Rough figures, taken from calculations and perturbed at random

formula  symmetry  system  functional  remark  result
zinc-blende SiGe  F-43m  silicon vacancy next to a carbon-on-silicon substitution (V_Si–C_Si), an ordered alloy  approximate HSE06  C_Si–v_Si(-2) can rearrange into a lower defect; C_Si–v_Si can rearrange into a lower defect  E(−1/−2) - E_VBM 1 eV
α-quartz SiO2  -  silicon vacancy next to a sulfur-on-oxygen substitution (V_Si–S_O)  approximate HSE06  S_O–v_Si(-4) may not be converged  E(−2/−4) - E_VBM 7.21 eV